# Machine-learning estimates for real and hypothetical materials

We ran ML-DFT-r2SCAN on Ag2SnF6 [P2_1/c] and found that its width of the largest phonon bandgap is 93 1/cm.

We ran ML-DFT-r2SCAN on CuIr3 [I4/mmm] and found that its ε′(633 nm) is -20.2.

When hexagonal Cr2AlC(0001)/rhombohedral KLaS2(10-14) is calculated with ML-r2SCAN+rVV10, the interface dipole potential step ΔV is 2.28 eV.

When Ca2Hf10Ti2AgRh [Pc] is calculated with ML-DFT-r2SCAN, the R at λ = 450 nm is 51.5 %.